# Predictions of a model fitted to DFT for real and hypothetical materials

We ran an ML model of the study of a defect (r2SCAN, against HSE06's band edges) on a substitutional Na impurity at the Al site (Na_Al) in aluminum niobate (C2/m) (remark: further charges may be stable) and found that its defect formation energy at mid-gap under the most favorable growth conditions is 3.19 eV.
When Au2 Pd9 Pt1 (P21) is calculated with ML-r²SCAN, the plasma frequency is 4.55 eV.
We ran ML-optB88-vdW on K1 P2 S7 Sm1 (P21/c) (remark: 4f levels left out) and found that its predicted band gap is 2.48 eV.
We ran ML-r²SCAN on a dilute solid solution of rhodium in gold and found that its ΔH_sol (elemental solute reference) is 0.53 eV.
When amorphous Hf62Zr35Si3 oxide is calculated with ML-r2SCAN+rVV10 (remark: a learned potential made the glass), the ΔE_form is -3.69 eV atom⁻¹.
We ran ML-r2SCAN+rVV10 on Br12 Ge18 H4 O5 (P21/c) and found that its hole effective mass mp* is 2.09 m0.
When an Ir(111) [Fm-3m] contact to CuAlTe2(110) [I-42d] is calculated with ML-r2SCAN+rVV10 with HSE06 band edges (remark: this method failed a lab check), the φBn is 1.17 eV.
We ran ML-r²SCAN on the neutral Pd vacancy (V_Pd) in Ga1 Pd1 Sn1 (Pnma) (Pd-rich) and found that its defect formation enthalpy ΔHf is 1.68 eV.
We ran ML-r²SCAN on amorphous Co45B43O7Ge5 (remark: a learned potential made the glass) and found that its ΔE_form is -0.11 eV atom⁻¹.
When a H interstitial defect (H_i) in As1 Be2 P3 Sn2 (C2) is calculated with an ML model of the study of a defect (r2SCAN, against HSE06's band edges) (remark: further charges may be stable), the defect formation energy at mid-gap under the most favorable growth conditions is 1.79 eV.
We ran ML-r2SCAN with HSE06's shift on a-B2O3-P2O5-K2O (36 mol% P2O5 and 11 mol% K2O, balance B2O3) (remark: a learned potential made the glass; this method failed a lab check) and found that its predicted optical gap E_opt from Tauc extrapolation is 7.56 eV.
When C16H14CdCl2O6 (C2/c) is calculated with ML-r2SCAN+rVV10, the formation energy from the elements is -0.39 eV atom⁻¹.
We ran ML-r²SCAN on crystalline HfAlN2 in contact with a-ZrO2 (remark: a learned potential made the glass; this method failed a lab check) and found that its Φm,eff is 3.60 eV.
When V4CoRu5 (P4/mmm) is calculated with ML-r²SCAN, the predicted band gap is 0.00 eV.
We ran ML-r2SCAN+rVV10 with HSE06 band edges on a TiTe2(0001) [P-3m1] contact to InGaSb2(001) [P-4m2] [zincblende (100)] (remark: this method failed a lab check) and found that its φBn is 0.39 eV.
We ran ML-HSE on the Be vacancy (V_Be) in Be1 P2 Zn2 (I41/amd) (remark: further charges may be stable) and found that its (+/0) CTL above the VBM is 0.08 eV.
When the Ni–Ag antisite pair in Ag3 Au2 Ni5 S5 (C2/c) (charge: 0) is calculated with ML-r²SCAN, the defect formation energy E_form of a closely spaced antisite pair is 0.84 eV.
We ran ML-r2SCAN+rVV10 on ZnO(11-20) [P63mc] covered by AlAs(110) [F-43m] (remark: this method failed a lab check) and found that its W_sep is 1.36 J m⁻².
When Ta2WNi9 (I4/mmm) is calculated with ML-r²SCAN, the bulk modulus K is 253 GPa.
When a SrAl4O7(110) [C2/c]/BP(110) [F-43m] heterostructure is calculated with ML-r2SCAN+rVV10 with HSE06 band edges, the VBO (film relative to the substrate) is -3.00 eV.
We ran ML-r²SCAN on the (110) surface of Ni2PtO4 (Fd-3m) and found that its VBM depth below vacuum is 5.36 eV.
We ran ML-r²SCAN on C9 Cu4 Ga2 Hf15 (Im-3m) and found that its plasma energy ħω_p (r2SCAN) is 2.39 eV.
We ran ML-r2SCAN+U on Al1 La1 O6 Sr1 V1 (I-4m2) and found that its predicted band gap is 0.98 eV.
When antisite Si on the Ga sublattice (Si_Ga) in Ga2 Sb4 Si1 Zn1 (I-42m) is calculated with ML-HSE (remark: further charges may be stable), the (+/0) CTL above the VBM is 0.89 eV.